Estimates for ideal, clean interfaces

Q: What does estimated r²SCAN+rVV10 give for a hexagonal Ru(10-10)/trigonal Ta2C(0001) junction?
A: The work of separation is 6.41 J/m².